Estimates, from a fitted model

# ML-estimated bulk modulus K [GPa]; ML-estimated formation enthalpy [eV/atom]; ML-estimated H_V [gigapascals]; ML-estimated linear thermal expansion coefficient [ppm/°C]; ML-estimated shear modulus G [GPa]
ErB2Mo2C = 210 -0.52 12.0 6.3 120
FeLu2O4 = 150 -3.16 8.3 6.5 59
Be1.9Mg0.1SiO4 = 200 -3.15 14.5 5.4 97
Cr3N22H8 = 16 0.19 2.65 27.5 11.9
HfTaZrY = 80 -0.04 2.29 7.2 35.4
Ce0.01Al0.992Fe0.003HO2 = 140 -2.59 11.1 8.6 110
Sn7Se9S = 31 -0.43 1.16 16.1 14.4
SmAl0.97Sc0.03O3 = 200 -3.72 13.3 8.5 119
Ba4Bi21Nb3Te21Sn = 36 -0.47 0.96 16.8 17.7
As2Te0.15Se2.85 = 19 -0.14 0.73 21.6 13.1
CrIn2O4 = 160 -2.05 8.4 8.7 62
BO3 = 15 -1.33 3.38 28.3 12.6
Eu2MnV2O10 = 120 -2.83 7.5 6.6 48.1
RbBaP3O9 = 39 -2.74 3.49 18.0 22.4
B3.9Re1.1Si3 = 240 -0.25 21.4 6.1 168
CsNi = 13 0.13 0.95 32.9 4.97
As11N3 = 38 0.10 3.02 15.3 27.7
Ca1.64Gd0.36ZnO4 = 120 -2.65 5.8 10.7 50
V0.95Nb0.05Ge2 = 140 -0.19 7.4 12.7 108
Lu0.8Y0.2CrO3 = 210 -3.17 14.7 8.6 110
B12F = 180 -0.41 34.3 7.4 161
Li9GaAs4 = 37 -0.75 4.01 22.1 29.8
Ni2W3N = 370 -0.18 15.4 7.4 153
Ni2C5Br4O2 = 13 -0.31 2.83 19.6 8.4
LuRh12 = 240 -0.13 2.34 8.3 121
Li3GaH6 = 24 -0.22 2.83 27.6 21.3
AlB4 (P21/c) = 180 -0.07 21.8 8.5 132
SrNa2P2CoO8 = 69 -2.59 4.57 14.9 36.4
Hf3Sn3N8 = 210 -0.88 16.1 6.1 126
Ba2HfTiO6 (Fm-3m) = 160 -3.58 10.7 8.5 107
LuSi2C2 = 150 -0.46 10.5 7.4 104
CeB12 = 220 -0.37 27.6 5.4 182